ML-r2SCAN+rVV10 predicts that trigonal Tl<sub>4</sub>N<sub>2</sub>O<sub>7</sub> (P-3m1, no. 164) has a formation energy E<sub>f</sub> calculated with spin–orbit coupling (SOC) of -0.64 eV/atom.
ML-DFT-r2SCAN gives Cd2ZnGe2O7 (P-421m) (at 300 K) a phonon frequency at which cumulative κ<sub>lat</sub> reaches 50% of the total of 38.3 1/cm.
ML-DFT-r2SCAN gives tetragonal GdTi<sub>4</sub>Fe<sub>5</sub> (P4/mmm, no. 123) an elastic stiffness C12 of 56 GPa.
ML-DFT-r2SCAN gives Mg2ZnP2 (P3m1) a max. e31,f (clamped film) of 1.24 C m⁻².
ML-r2SCAN+rVV10 predicts that rhombohedral ErHBr (R-3m, no. 166) has a reflectance R(λ<sub>dip</sub>) of 19.9 %.
ML-DFT-r2SCAN gives hexagonal YCu<sub>3</sub>Ga<sub>2</sub> (P6/mmm, no. 191) a total magnetic moment per atom of 0.000 Bohr magnetons per atom.
ML-r2SCAN+rVV10 gives monoclinic GaHfTe<sub>4</sub> (P2/m, no. 10) a mean atomic volume of 30.5 Å3/atom.
ML-r2SCAN+rVV10 with HSE06 band edges gives Ga<sub>2</sub>O<sub>3</sub> (01-12) [R-3c] covered by TaB<sub>2</sub> (10-11) [P6/mmm], fit 2 (remark: this method failed a lab check) a Schottky barrier height for holes of 3.70 eV.
ML-r2SCAN+rVV10 predicts that Ac4As2PS (P2/m) has a reflectance at 550 nm of 27.6 %.
ML-DFT-r2SCAN gives ScTiOV (R-3m) a lowest volume plasmon energy E<sub>p</sub> of 10.2 eV.
ML-DFT-r2SCAN gives tetragonal NiGa<sub>5</sub>Al<sub>2</sub> (P4/mmm, no. 123) a reflectance at 550 nm of 78.0 %.
ML-DFT-r2SCAN predicts that Mn3NiCo4Sb2 (R-3m) has a cohesive energy E<sub>c</sub> of 4.04 eV/atom.
ML-DFT-r2SCAN predicts that tetragonal TaFe<sub>4</sub>Ge<sub>2</sub>Cu<sub>8</sub> (I4/mmm, no. 139) has a bulk-to-shear modulus ratio of 2.67.
ML-DFT-r2SCAN predicts that cubic Ga<sub>15</sub>Co<sub>6</sub>GeB<sub>6</sub> (Fm-3m, no. 225) has a CIELAB lightness of 78.9.
ML-DFT-r2SCAN gives Nb6Ni3Ir10Pd5 (P1) a reflectance at 450 nm of 61.1 %.
ML-DFT-r2SCAN gives Fe2CrGa6 (Fm-3m) a maximum local spin magnetic moment μ<sub>spin</sub> within a sphere of 2.72 μB.
ML-DFT-r2SCAN gives rhombohedral Rh<sub>4</sub>H<sub>3</sub> (R-3m, no. 166) an ε″ (interband, 0.75 eV) of 67.
ML-DFT-r2SCAN gives orthorhombic La<sub>4</sub>Sm<sub>2</sub>Al<sub>3</sub>Bi<sub>3</sub> (Pnma, no. 62) a bulk-to-shear modulus ratio of 1.68.
ML-DFT-r2SCAN gives triclinic La<sub>8</sub>Th<sub>14</sub>Zn<sub>3</sub>In<sub>2</sub>Ru<sub>21</sub> (P1, no. 1) a θ<sub>D</sub> of 197 K.
ML-DFT-r2SCAN predicts that tetragonal CoNi<sub>5</sub>Ir<sub>5</sub>W (I4/mmm, no. 139) has a charge-current spin polarization P<sub>j</sub> of -3 %.
ML-DFT-r2SCAN predicts that trigonal ZnPtIrO<sub>6</sub> (P-31c, no. 163) has an integrated molar absorption coefficient of the strongest IR band of 3934 km/mol.
ML-r2SCAN+rVV10 with HSE06 band edges gives MgCl<sub>2</sub> (0001) [P-3m1] on top of RuAl<sub>2</sub> (101) [Fddd] a CBO (MgCl<sub>2</sub> relative to RuAl<sub>2</sub>) of 1.38 eV.
ML-DFT-HSE06 gives Ba2TiV2N6 (R-3m) a predicted SOC-corrected minimum direct gap of 1.49 eV.
ML-r2SCAN+U gives Sr2Rh2O5 (Cmmm) a volumetric mass density of 6.53 g/cm^3.
ML-r2SCAN+rVV10 predicts that trigonal Co<sub>2</sub>BPSe<sub>6</sub> (P-31m, no. 162) has a vibrational Helmholtz free energy at 200 K of 20.1 meV/atom.
ML-r2SCAN with HSE06's shift predicts that amorphous Ta<sub>22.6</sub>Sc<sub>8.4</sub>O<sub>69</sub> (remark: a learned potential made the glass; this method failed a lab check) has a refractive index (633 nm) of 2.106.
ML-r2SCAN+U gives monoclinic Y<sub>3</sub>RuV<sub>2</sub>O<sub>9</sub> (C2, no. 5) a Weiss constant θ of 21 K.
ML-r2SCAN+rVV10 predicts that InGaO<sub>3</sub> (10-12) [P6<sub>3</sub>/mmc] with a RbCaF<sub>3</sub> (110) [Pm-3m] overlayer has an interfacial dipole of -1.44 eV.
ML-DFT-r2SCAN gives monoclinic FeIr<sub>6</sub>Ag<sub>3</sub> (P2<sub>1</sub>/m, no. 11) a magnetic polarization J of 0.006 T.
ML-DFT-r2SCAN predicts that tetragonal Ti<sub>3</sub>Rh<sub>2</sub>Au (P4/mmm, no. 123) has an ε″ (interband, 0.75 eV) of 58.
ML-r2SCAN+rVV10 gives rhombohedral MnSn<sub>2</sub>Te<sub>4</sub> (R-3m, no. 166) a volumetric mass density of 6.28 g/cm^3.
ML-DFT-r2SCAN gives monoclinic Pt<sub>4</sub>ZnC<sub>2</sub>S (P2/c, no. 13) an elastic stiffness C11 of 257 GPa.